Estimates, from a fitted model

Columns: ML-estimated bandgap [electron-volts]; ML-estimated room-temperature thermal conductivity [W/(cm K)]; ML-estimated melting temperature [K]; ML-estimated average volume per atom [Å³ per atom]
Cu1.92O0.192Se0.768N0.12 | 1.31 0.010 1132 15.7
Tl2ZnAs2S5 | 2.09 0.0071 767 25
Ca0.25Mg0.75SiO3 | 7.87 0.039 1612 10.9
Gd2MnPb0.5Ba1.5S6O | 1.91 0.008 1565 23
EuAsF7 | 3.84 0.019 709 14.3
CaLaScSO7 | 5.70 0.019 1739 13.1
PrScO2.55Se0.45 (Pnma, orthorhombic) | 3.61 0.035 2189 15.1
LiGa0.49In0.51Te2 | 1.81 0.028 945 30